We used a machine-learned model to estimate what the named method would give for every value below; these are not calculations or measurements. Some random noise has been added.

For a system consisting of the Al_Ge substitutional defect paired with Sn on a host lattice site at nearest-neighbour distance in germanium, the ML-predicted HSE06 neutral complex binding energy is -0.2 eV.
The table lists the ML-predicted HSE06 defect-pair binding energy (all species neutral, positive for attraction) for the Te-on-O substitution and the Pt interstitial side by side in La2O3 as 0.9 eV.
According to ML-predicted HSE06, the pair dissociation energy (energy needed to split the neutral pair into isolated neutral defects) for a pair of adjacent defects in ZnSe comprising Br on the Se sublattice and a vacancy on the Zn sublattice equals 2.7 eV.
Here the segregation energy (energy change on moving the dopant from inside the semiconductor to its most stable interface site) for Zr at an interstitial site at the interface that Si(110) forms with Sr5Ge3 (remark: an idealized interface) is given by ML-predicted r2SCAN as about -2.21 eV.
Our ML-predicted HSE06 estimate of the pair dissociation energy (energy needed to split the neutral pair into isolated neutral defects) for N occupying one O site paired with S at an interstitial site at nearest-neighbour distance in TiO2 (P42/mnm) is 2.0 eV.
System: an extra Pt atom between lattice sites sitting between the amorphous In0.9P0.1O1.6 film and the Si(001) surface (remark: an idealized interface; a learned potential made the glass); functional: ML-predicted r2SCAN; segregation energy (minimum dopant energy over interface sites minus its energy within the semiconductor): -0.7 eV.
The table lists the ML-predicted HSE06 pair binding energy (neutral charge states, negative if unbound) for the first-neighbour pair formed by Sc substituting for Si and substitutional W on the Ge site in SiGe, ordered as zinc blende (the real alloy is random) as 1.54 eV.
For SiGe, ordered as zinc blende (the real alloy is random) containing the Sn-on-Si substitution and Ga at a site normally held by Ge as nearest neighbours, ML-predicted HSE06 gives the binding energy (separated minus paired, all defects neutral) as 0.2 eV.
The ML-predicted HSE06 result for the pairwise binding energy of the nearest-neighbour configuration of substitutional As on the Te site and the Cu interstitial in zinc-blende CdTe (remark: all defects neutral) is 1.5 eV.
